compound & space group & case & method & remark & result \\
\hline
YZr2Zn & P4mm & - & ML-r²SCAN & - & bulk modulus B$_{0}$ 75 GPa \\
amorphous N53C26B10H11 at 1.827 g/cm³ & - & - & ML-r²SCAN+rVV10 & a learned potential made the glass & energy of formation -0.5 eV/atom \\
AlInCuAgSe4 & I-42d & Se on Al's site & ML-r²SCAN with HSE06 band edges & further charges may be stable & E(+/0) - E$_{VBM}$ 0.5 eV \\
LaRh$_{2}$SnSb$_{2}$ & P$\bar{4}$m2 & - & ML-r²SCAN+rVV10 & - & bulk modulus B$_{0}$ 115 GPa \\
Hf$_{2}$Zn$_{3}$In & Fmmm & - & ML-r²SCAN & - & modulus of elasticity in shear 74 GPa \\
Pnma P$_{2}$O$_{5}$(100)/R$\bar{3}$m KLuS$_{2}$(0001) & - & - & ML-r²SCAN+rVV10 & this method failed a lab check & work of separation (WoS) 0.3 J m-2 \\
ordered Mg$_{0.5}$Zn$_{0.5}$Te & Pmn2$_{1}$ & - & ML-r²SCAN+rVV10 & without LO-TO splitting & highest-frequency Γ mode without LO–TO splitting 275 cm^-1 \\
ScCaSi$_{2}$ & Pmma & (001) slab & ML-RPBE & - & nitrogen adsorption energy calculated with the RPBE functional -0.6 eV \\
AgMgIn$_{2}$Te$_{4}$ & Fmm2 & - & ML-r²SCAN+rVV10 & - & estimated band-gap energy 0.0 eV \\
a-Zn–Ge–Se (12 at.% Zn, 38 at.% Ge and 50 at.% Se) & - & - & ML-r²SCAN & a learned potential made the glass & static dielectric constant ε$_{0}$ 18 \\
Cc Ga$_{2}$Se$_{3}$(010) contacted by Fm$\bar{3}$m Al(100) & - & - & ML-r²SCAN+rVV10 with HSE06 band edges & this method failed a lab check & Schottky barrier height for electrons 0.8 eV \\
Y$_{4}$AgGa$_{3}$ & Imma & - & ML-r²SCAN & - & modulus of elasticity in shear 35 GPa \\
Ho$_{2}$CrO$_{2}$S$_{4}$ & Immm & (110) slab & ML-r²SCAN & 4f levels left out & valence band maximum below the vacuum level 6.0 eV \\
amorphous Sr71Hf20Si9 oxide & - & - & ML-r²SCAN with HSE06's shift & a learned potential made the glass; this method failed a lab check & estimated optical band gap (Tauc) 4.7 eV \\
a-HfGaSiAlO$_{x}$ (Hf:Ga:Si:Al = 64:20:11:5) & - & - & ML-r²SCAN+rVV10 & a learned potential made the glass & energy of formation -3.3 eV/atom \\
Sc$_{10}$C$_{5}$Sb$_{4}$HF & P$\bar{3}$m1 & - & ML-r²SCAN & - & plasma frequency 3.8 eV \\
KNaSb$_{2}$Se$_{4}$ & P1 & - & ML-HSE06 & - & estimated band-gap energy 1.7 eV \\
AgAsO3 & C2/c & - & ML-r²SCAN & - & isotropic average of the lattice thermal conductivity tensor at 300 K without isotopic disorder (phonon Boltzmann equation, r2SCAN meta-GGA) 0.9 W m⁻¹ K⁻¹ \\
ordered Zn$_{0.8}$Cd$_{0.2}$S & R3m & - & ML-r²SCAN & - & m$_{h}$* 1.0 m_e \\
LaBiOS2 & Pnma & - & ML-HSE06 & - & ε$_{∞}$ 8 \\
I4/mmm WSi2(101) on R-3m B6O(01-12), fit 2 & - & - & ML-r²SCAN+rVV10 & this method failed a lab check & work of separation (WoS) 3.0 J m-2 \\
Al$_{2}$O$_{3}$ with a largely disordered Zr metal gate, interfacial oxygen 7 nm⁻² & - & - & ML-r²SCAN & a learned potential made the glass; this method failed a lab check & effective workfunction Φ$_{eff}$ 3.5 eV \\
Fm$\bar{3}$m Li$_{3}$Sb(110) contacted by Fm$\bar{3}$m VN(100), fit 2 & - & - & ML-r²SCAN+rVV10 with HSE06 band edges & this method failed a lab check & Schottky barrier height for electrons 0.7 eV \\
Sr$_{2}$ZrO$_{4}$ & I4/mmm & Vac$_\text{O}$ & ML-HSE06 & further charges may be stable & E(+/0) - E$_{VBM}$ 4.3 eV \\